At the ML-r2SCAN level, In₆Ca₅ (space group Immm) shows a unscreened plasma energy of free electrons of 4.7 eV.
At the ML-r2SCAN level, V₆Nb₆Lu₄SiGe (space group P6̄m2) shows a unscreened plasma energy of free electrons of 2.0 eV.